ML-r²SCAN+rVV10 predicts that B$_{30.9}$Si$_{4.7}$Y$_{3.5}$O$_{60.9}$ glass (remark: a learned potential made the glass) has a mass per unit volume of 2.3 g/cm3.
ML-r²SCAN+rVV10 gives an Ar (100)/SnTe (111) junction, lattice match 2 (remark: this method failed a lab check) a work of separation (WoS) of 0.1 J/m^2.